Surrogate-model predictions

| compound | symmetry | system | theory | remark | result |
|---|---|---|---|---|---|
| 2H-tungsten diselenide | - | defect pair of a Zr dopant on a W site and an As dopant on a Se site ($\mathrm{Zr_{W}}$–$\mathrm{As_{Se}}$) | ML-estimated HSE06 hybrid DFT | shallow levels aren't counted | (0/-1) charge transition level above the VBM 0.21 eV |
| 4H-silicon carbide | P6$_{3}$mc, hexagonal | defect pair of Fe at an interstitial site and a P dopant on a C site ($\mathrm{Fe_{i}}$–$\mathrm{P_{C}}$) | ML-predicted HSE06 hybrid DFT | shallow levels aren't counted | (+2/+1) charge transition level above the VBM 1.48 eV |
| alpha-quartz SiO2 | P3221 | F on O's site next to Fe on Si's site | surrogate HSE06 hybrid DFT | shallow levels aren't counted | (0/-2) charge transition level above the VBM 6.44 eV |
| zinc-blende gallium arsenide | F-43m, cubic | defect pair of Cl at an interstitial site and a vacant As site ($\mathrm{Cl_{i}}$–$\mathrm{Va_{As}}$) | estimated HSE06 hybrid DFT | shallow levels aren't counted | (0/-1) charge transition level above the VBM 1.08 eV |